Surrogate-model predictions

1. Ir3Si4(100) [Pnma]/SrMg2Bi2(10-11) [P-3m1] junction: ML-predicted r2SCAN+rVV10 (remark: this method failed a lab check: work of separation) work of separation 1.2 J/m²
2. Pnma ScAlO3(100) on P42/nmc HfO2(100): ML-predicted r2SCAN+rVV10 work of separation 2.3 J/m²
3. Mo(100) [Im-3m]/Cu2GeTe3(010) [Imm2] junction: ML-predicted r2SCAN+rVV10 work of separation 2.7 J/m²
4. Ti3O(0001) [P-31c]/Nb3B2(110) [P4/mbm] junction: ML-predicted r2SCAN+rVV10 work of separation 5.8 J/m²
5. LaSn3(100) [Pm-3m]/NaYS2(0001) [R-3m] junction: ML-predicted r2SCAN+rVV10 (remark: this method failed a lab check: work of separation) work of separation 0.5 J/m²
6. PtCoO2(01-12) [R-3m]/CoGa(110) [Pm-3m] junction: ML-predicted r2SCAN+rVV10 work of separation 2.4 J/m²
7. MnF2(101) [P42/mnm]/Mg2PN3(100) [Cmc21] junction: ML-predicted r2SCAN+rVV10 work of separation 1.7 J/m²
8. P6/mmm YB2(10-11) on Pnma Sr3GeO(010): ML-predicted r2SCAN+rVV10 (remark: this method failed a lab check: work of separation) work of separation 1.5 J/m²
9. P212121 Ag2SiO3(001) on P-3m1 SnS2(0001): ML-predicted r2SCAN+rVV10 work of separation 0.4 J/m²
10. Imm2 Cu2GeTe3(010) on P4/nmm PrOI(001): ML-predicted r2SCAN+rVV10 (remark: this method failed a lab check: work of separation) work of separation 0.2 J/m²
11. TiAl(101)/BaO-terminated BaTiO3(001) (cubic perovskite type): ML-predicted r2SCAN+rVV10 (remark: this method failed a lab check: a work of adhesion's change between two substrates) work of separation 0.6 J/m²
12. ZrTe(10-11) [P-6m2]/YPO4(110) [I41/amd] junction: ML-predicted r2SCAN+rVV10 (remark: this method failed a lab check: work of separation) work of separation 1.1 J/m²